Estimated by a model fitted to DFT

formula	functional	work of separation [J/m²]
C2/m Ni3Sn4(100) on P6/mmm TiB2(10-11)	estimated r2SCAN+rVV10	3.24
C15 MgCu2(100)/hexagonal YGa2(0001) stack	estimated r2SCAN+rVV10	2.36